Estimated by a model fitted to DFT

estimated HSE06 predicts that the Ca_Hf-N_i complex in baddeleyite-type HfO2 has a fixed-charge binding energy (q = -1) of 1.2 eV.